Within ML-r2SCAN, a neutral Mg vacancy in La8Mg7CoGe16 (space group I4/m) (Mg-rich) is found to have a ΔEf of 1.15 eV.
A neutral vacant Ni site (VNi) in Al6 Ni7 Rh1 (space group No. 166) (Ni-rich chemical potentials) was studied in ML-r2SCAN, where its ΔEf equals 0.71 eV.
Within ML-r2SCAN, a neutral vacant Nb site (VNb) in Nb6 Sb3 Te11 (space group No. 160) (Nb-rich chemical potentials) is found to have a ΔEf of 2.12 eV.
Within ML-r2SCAN, a neutral vacant Ti site (VTi) in C4 Nb1 Ti3 (space group No. 139) (Ti-rich chemical potentials) is found to have a ΔEf of 6.89 eV.
A neutral vacant N site (VN) in C13H16N4OS (space group No. 2) (N-rich chemical potentials) was studied in ML-r²SCAN+rVV10, where its ΔEf equals 1.09 eV.
Within ML-r2SCAN, a neutral S vacancy in Fr3Bi2AuS4 (space group P21/c) (S-rich) is found to have a ΔEf of 2.01 eV.
A neutral vacant Si site (VSi) in Bi4 Si1 Te3 Zr14 (space group No. 160) (Si-rich chemical potentials) was studied in ML-r²SCAN+rVV10, where its ΔEf equals 3.37 eV.
Within ML-r2SCAN, a neutral Ni vacancy in Cr6Ni15Mo12Pt9Rh14 (space group P2) (Ni-rich) is found to have a ΔEf of 1.59 eV.
Within ML-r2SCAN, a neutral Pt vacancy in Nb13Pt3 (space group Amm2) (Pt-rich) is found to have a ΔEf of 4.01 eV.
A neutral vacant As site (VAs) in As5 Ba3 Si1 Zn3 (space group No. 5) (As-rich chemical potentials) was studied in ML-r2SCAN, where its ΔEf equals 1.75 eV.
A neutral Ba vacancy in BaNb6O16 (space group Amm2) (Ba-rich) was studied in ML-r2SCAN, where its ΔEf equals 9.23 eV.
Within ML-r2SCAN, a neutral vacant C site (VC) in C1 Sn1 Ta1 Ti1 (space group No. 186) (C-rich chemical potentials) is found to have a ΔEf of 2.60 eV.
Within ML-r2SCAN, a neutral vacant P site (VP) in Mg1 P4 Zr3 (space group No. 139) (P-rich chemical potentials) is found to have a ΔEf of 3.08 eV.
A neutral vacant Ni site (VNi) in Co6 Mn5 Ni5 (space group No. 44) (Ni-rich chemical potentials) was studied in ML-r2SCAN, where its ΔEf equals 1.59 eV.
Within ML-r2SCAN, a neutral vacant Zn site (VZn) in Mg6 Sr2 Zn3 (space group No. 189) (Zn-rich chemical potentials) is found to have a ΔEf of 0.55 eV.
A neutral vacant Nb site (VNb) in In1 Nb3 O9 (space group No. 11) (Nb-rich chemical potentials) was studied in ML-r2SCAN, where its ΔEf equals 13.60 eV.